Surrogate-model predictions

compound & method & W$_{sep}$ [J m⁻²] \\
\hline
LaZn$_{5}$(0001)/monoclinic MoO$_{2}$(10$\bar{1}$) & ML-r²SCAN+rVV10 & 2.02 \\